About these data: all values are estimated by a machine-learned model of the named method and are neither calculated nor measured. Some random noise has been added.

At the ML-HSE06 level, the pair binding strength (energy by which the neutral pair lies below its separate neutral constituents) for Nb at a site normally held by Ge immediately neighbouring As at a site normally held by Si in SiGe (F-43m) is 1.4 eV.
With ML-HSE06, the full dissociation energy (cost of separating the cluster into a vacancy and individual dopants, all neutral) for a vacancy with one Al and three C on neighbouring lattice sites in germanium is about 0.9 eV.
The predicted neutral complex binding energy for one H atom in place of a host Ge atom adjacent to a single Fe interstitial in SiGe, using ML-HSE06, is 3.47 eV.
Our ML-HSE06 estimate of the pair binding energy for the nearest-neighbour configuration of an interstitial F atom and Na substituting for Ge in Ge (Fd-3m) (remark: all defects neutral) is 1.9 eV.
Based on ML-HSE06, the pair binding energy (neutral charge states, negative if unbound) for SiGe containing F at a site normally held by Si and the Be_Ge substitutional defect as nearest neighbours is estimated at about 1.9 eV.
Note that the ML-HSE06 neutral complex binding energy for substitutional Sc with Hf at an interstitial site as its nearest neighbour in Si is about 2.7 eV.
Here the binding energy for SiGe, ordered as zinc blende (the real alloy is random) with the Sr-on-Ge substitution sitting right next to a single Na atom replacing Ge (remark: all defects neutral) is given by ML-HSE06 as about 2.8 eV.
For germanium containing the Ni interstitial attached to the BeV complex (remark: all defects neutral), ML-HSE06 gives the interstitial trapping energy as 2.6 eV.
What does ML-HSE06 give for the pair binding energy (neutral charge states, negative if unbound) of the defect formed when a vacancy captures the Cu_i defect in Si (Fd-3m)? 3.4 eV.
Evaluating the binding energy (neutral pair relative to its separate neutral parts, positive if bound) for a single S interstitial as a nearest neighbour of the Pt_Si substitutional defect in silicon with ML-HSE06 gives 1.0 eV.
The stepwise interstitial binding energy for the defect in Ge made by adding the Zn_i defect to the BV complex (remark: all defects neutral), according to ML-HSE06, is 4.9 eV.
[ML-HSE06] The association energy (energy released on pairing, with all species neutral) for the nearest-neighbour pair of Bi at a site normally held by Ge and a single Ru atom replacing Ge in SiGe, ordered as zinc blende (the real alloy is random) is about 1.5 eV.
The predicted pair dissociation energy (energy needed to split the neutral pair into isolated neutral defects) for substitutional Re on the Si site and the Ca-on-Ge substitution on neighbouring sites in SiGe, using ML-HSE06, is about 2.1 eV.
